Approximate values: calculated results with some random noise added.

Approximate r²SCAN+rVV10 with HSE06 band edges puts the band offset CBM(RuSb2) − CBM(BaTe2) for orthorhombic RuSb2(101) on tetragonal BaTe2(112) at about -0.5 eV.
Q: What is the approximate r²SCAN+rVV10 with HSE06 band edges band offset VBM(MoSTe) − VBM(CdCl2) for CdCl2 on MoSTe (remark: this method failed a lab check: barrier for holes)? A: 3.70 eV.
Approximate r²SCAN+rVV10 with HSE06 band edges puts the p-type Schottky barrier for hexagonal Hf5Al3N(0001) on top of hexagonal CdS(10-10) (remark: this method failed a lab check: a barrier's change between two metals on one substrate) at about 2.01 eV.
Applied to interstitial K (K_i) diffusion in zinc-blende GaAs (F-43m, q = +1), approximate HSE gives the energy barrier for three-dimensional migration as 1.52 eV.
Density functional theory with approximate r²SCAN+rVV10 puts the work of interfacial separation per unit area for a film of Sb(0001) on TaB(111) at about 0.89 J/m2.
With approximate r²SCAN, the energy of the lowest-lying structure found with net charge 0 and pair distance 4.71 Å, referenced to the closest pair for a pair made of a substitutional Si impurity and a substitutional Si impurity in diamond-cubic Ge (Fd-3m) is about -0.2 eV.
We consider the Ga(010)–ML GaSe interface, for which the approximate r²SCAN+rVV10 unrelaxed W_sep is about 0.2 J/m2.
Within approximate HSE, the (+1/0) level relative to the valence band maximum for a zirconium–oxygen divacancy in monoclinic ordered Hf0.5Zr0.5O2 (Pc, alloy with ordered site occupancy) (remark: the host may rearrange around v_O–v_Zr(+1); the host may rearrange around v_O–v_Zr(0)) comes to about 1.1 eV.
Q: What is the approximate r²SCAN+rVV10 with HSE06 band edges p-type Schottky barrier for cubic Au(111) on top of orthorhombic PbO(100) (remark: this method failed a lab check: a barrier's change between two metals on one substrate)? A: 1.88 eV.
The approximate r²SCAN+rVV10 with HSE06 band edges data give the band offset CBM(PtTeSe) − CBM(GaSe) for the 2D heterostructure PtTeSe/GaSe as -0.81 eV.
Modelling Ca on Al's site next to N on O's site in alpha-Al2O3 (R-3c) (remark: the host may rearrange around Ca_Al–N_O(+2)) with approximate HSE, one finds that the Eb (energy cost of separating the pair) for (Ca_Al–N_O)^{••} from Ca_Al^{×} + N_O^{••} is 3.0 eV.
The predicted band offset VBM(AlN) − VBM(GaN) for the interface between AlN and the GaN(0001) substrate, using approximate HSE, is -0.36 eV.
For the migration barrier along [0 1 0] of interstitial Li (Li_i) diffusion in β-Ga2O3 (C2/m, q = +1), approximate HSE yields 0.51 eV.
Note on the Cu host with Rh solute at T = 750 K: grain boundary segregation free energy with approximate r²SCAN is about -0.30 eV.
If you need the band offset VBM(In0.125Ga0.875Sb) − VBM(Al0.5625Ga0.4375Sb) for the InGaSb (In content 12.5%)/AlGaSb (Al content 56.25%) heterojunction, (001) orientation, at the in-plane lattice constant of In0.125Ga0.875Sb, approximate HSE06 with spin–orbit coupling gives about 0.1 eV.
Result for a CuAl/InGaAs2(001) Schottky contact (remark: this method failed its lab check), approximate r²SCAN with HSE06 band edges level, n-type Schottky barrier: 0.2 eV.
The (+4/+3) level relative to the valence band maximum that approximate r²SCAN assigns to an oxygen divacancy in monoclinic HfO2 (P2_1/c) is 2.6 eV.
